Every entry in this file is a machine-learned estimate of what the listed functional would return, not a calculated or measured result. Some random noise has been added.

For Nb on Si's site next to vanadium on Si's site in zinc-blende SiGe (F-43m, an ordered alloy), the ML-predicted DFT-HSE06 binding energy of the complex (positive if bound) for neutral defects is 0.6 eV.
Using ML-predicted DFT-HSE06, we find that the binding energy (positive if they attract) (between neutral defects) for the Cu–P complex (Cu_Si–P_Si) in zinc-blende Si0.5Ge0.5 (ordered arrangement of the alloy atoms) is 1.31 eV.
Our ML-predicted DFT-HSE06 estimate of the binding energy E_b (neutral pair from neutral constituents, energy cost of separating the pair) for the Sc_Ge–N_i pair in zincblende Si0.5Ge0.5 (ordered alloy) is 2.6 eV.
If ML-predicted DFT-HSE06 is used for the complex formed when interstitial Nb joins a dopant-vacancy complex of composition Zn4V in diamond cubic Si (Fd-3m), the resulting capture energy (drop in energy on adding one neutral interstitial to the neutral cluster) is 2.3 eV.
For reference, the ML-predicted DFT-HSE06 neutral-interstitial binding energy for the S4V complex in diamond cubic silicon after capturing an extra O atom between lattice sites is 1.3 eV.
ML-predicted DFT-HSE06 predicts the Eb for neutral pair from neutral constituents (energy released on pairing) for a nearest-neighbor Co_i–Sb_Ge pair in Ge to be 0.2 eV.
The interstitial binding energy (relative to the existing neutral cluster and a distant neutral interstitial, positive if bound) for the defect in diamond-cubic Ge (Fd-3m) made by adding interstitial Zr to a complex of one vacancy and four Te on adjoining lattice sites, according to ML-predicted DFT-HSE06, is 1.3 eV.
If ML-predicted DFT-HSE06 is used for In on Si's site next to Ru on Si's site in zinc-blende SiGe (F-43m, an ordered alloy), the resulting binding energy (positive if they attract) (between neutral defects) is about 0.4 eV.
When Sc at the Ge position next to Ag at the Si position in zinc-blende Si0.5Ge0.5 (modeled as an ordered alloy) is treated with ML-predicted DFT-HSE06, the pairing energy for neutral defects (> 0 is attractive) is 2.2 eV.
ML-predicted DFT-HSE06 puts the pair binding energy (neutral defects, energy cost of separating the pair) for the complex formed by an In-for-Ge substitution and a Ru-for-Ge substitution in zinc-blende SiGe (F-43m, an ordered alloy) at about 0.1 eV.
